To the reader: each result here is what a machine-learned model estimates the named functional would give, not a calculation or measurement. Some random noise has been added.

Question: For the first-neighbour pair formed by Te occupying one Ge site and a single Li interstitial in germanium (remark: all defects neutral), what is the defect-defect binding energy in surrogate HSE06? Answer: 0.05 eV.
The surrogate r2SCAN number for the relaxed separation work (lower of the values for leaving the impurity on the film or on the substrate) of the K(110)/MnP-type PtSi(210) junction incorporating Ti at 5.5 atoms per nm² (remark: not checked against measurements) is 0.6 J/m2.
For a system consisting of a vacancy on the O sublattice in GeO2 (P42/mnm) after capturing one Li atom in an interstitial position, the surrogate HSE06 neutral binding energy (referenced to the two isolated neutral defects, positive if pairing is favoured) is about 0.7 eV.
The table lists the surrogate HSE06 pair binding energy (neutral charge states, negative if unbound) for the Mn-on-Hf substitution paired with Cr at an interstitial site at nearest-neighbour distance in Hf0.5Zr0.5O2 in hafnia's polar orthorhombic form, with Hf and Zr in alternate (001) planes as 6.9 eV.
Surrogate r2SCAN work of separation (relaxed, with the impurity staying on whichever surface gives the lower energy) for Cr(110) on NbO(110) (niobium monoxide structure) with Cl at a dose of 1.3e15 cm^-2 trapped beneath the film (remark: not checked against measurements): 1.9 J/m2.
This section concerns SiGe, ordered as zinc blende (the real alloy is random) containing the As-on-Ge substitution and an interstitial Fe atom as nearest neighbours, whose complex binding energy (sum of the two neutral formation energies minus that of the neutral pair) in surrogate HSE06 is about 0.19 eV.
For the nearest-neighbour configuration of the C interstitial and one Bi atom in place of a host O atom in wurtzite BeO (remark: all defects neutral), the surrogate HSE06 defect-pair binding energy is 1.9 eV.
We consider W occupying one Sc site adjacent to substitutional Te on the O site in bixbyite Sc2O3 (remark: all defects neutral), for which the surrogate HSE06 pair binding energy is 0.8 eV.
Question: For silicon containing a single F interstitial and Al on the Si sublattice as nearest neighbours, what is the pair binding energy (neutral charge states, negative if unbound) in surrogate HSE06? Answer: about 1.77 eV.
Method: surrogate HSE06; property: total binding energy (energy released on assembling the neutral cluster from isolated neutral defects); structure: a monovacancy with two Ga and one B substituted in its first shell in Si; value: 3.8 eV.
Surrogate r2SCAN+rVV10 puts the relaxed interfacial work of separation for an overlayer of Ru(0001) on rock salt-type SrO(001) with P at 2/3 monolayer coverage at the buried interface (remark: this method failed a lab check: a work of adhesion's change between two substrates) at 0.86 J/m².
The surrogate r2SCAN functional places the relaxed film-substrate work of separation for a film of Cu(001) on Sr-ended SrMoO3(001) (cubic perovskite structure) with B at 0.15 monolayer coverage at the interface (remark: not checked against measurements) at 1.6 J/m2.
In surrogate r2SCAN, the work of separation (relaxed separated slabs minus the joined interface, per unit area, with the impurity on its preferred side) associated with Ru(0001) on HfO2(001) (baddeleyite structure) with 6.3 B atoms per square nanometre where the two meet (remark: not checked against measurements) is 1.6 J/m².
[surrogate r2SCAN] The segregation energy (energy change on moving the dopant from inside the semiconductor to its most stable interface site) for an interface between NiSi2 (fluorite type) and Ge(110) containing interstitial Cl (remark: an idealized interface) is about -1.5 eV.
The entry for the Pt3Si (cementite type)/SiGe(001) interface with N substituting for Si (remark: an idealized interface) records the surrogate r2SCAN bulk-to-interface segregation energy as -1.3 eV.
For the work of separation (relaxed separated slabs minus the joined interface, per unit area, with the impurity on its preferred side) of the W(110)/ZrN(001) (rock salt structure) interface after the addition of 1.3e15 atoms/cm² of N (remark: not checked against measurements), surrogate r2SCAN yields 2.6 J/m².
